# ML estimates for possibly hypothetical materials

Compound  Space group  Case  Functional  Remark  Result
cubic LaSb(100)/cubic TaC(100) interface  -  -  ML-r2SCAN+rVV10  this method failed a lab check  interface separation energy 1.10 J/m²
NiAl2SiO3N2  P212121, no. 19  -  ML-DFT (r2SCAN)  -  electronic dielectric constant 3.98
Nb2TiF6  Pmn21, no. 31  -  ML-r2SCAN+U  -  electron band mass 10.9 mₑ
Zr2Ag/BeTe(110) contact  -  -  ML-r2SCAN with HSE06 band edges  this method failed a lab check  Φ_Bn 1.36 eV
LiCl(001) (rock salt type)–Sn(100) interface  -  -  ML-r2SCAN+rVV10  this method failed a lab check  work of interfacial separation per unit area 0.25 J/m²
amorphous La0.9Nb0.1O1.6/GaN heterojunction  -  -  ML-r2SCAN with hybrid band edges  a learned potential made the glass; this method failed a lab check  conduction band offset (CBO, La0.9Nb0.1O1.6 relative to GaN) 1.77 eV
NbV–amorphous Al2O3 interface  -  -  ML-DFT (r2SCAN)  a learned potential made the glass  rigid work of separation 2.97 J/m²
Lu2ScO3  Pmmn  (100) surface  ML-DFT (r2SCAN)  -  work function 3.01 eV
In3GaO6(101) slab  Pnma, no. 62  from the bulk band edges  ML-DFT (r2SCAN)  -  ionization potential 6.77 eV
Mg(0001) on ZnWO4(010) (wolframite structure)  -  -  ML-r2SCAN+rVV10 with HSE06 band edges  -  Φ_Bn 0.29 eV
Ga0.875Al0.125Sb/GaSb0.6875P0.3125 grown on GaSb(001)  -  -  ML-HSE06 + SOC  this method failed a lab check  conduction band offset E_c(GaP0.3125Sb0.6875) − E_c(Al0.125Ga0.875Sb) -0.29 eV
SrLaGa3O7  Cmm2, no. 35  H interstitial defect  an ML model of the study of a defect (r2SCAN, against HSE06's band edges)  further charges may be stable  ΔH_f of the defect at E_F = E_VBM + E_g/2 in its most favorable growth limit 0.34 eV